Machine-learning estimates, not calculations

## hexagonal GaN(0001)A on top of cubic Si(111)
surrogate r2SCAN+rVV10 results
work of separation: 3.09 J/m²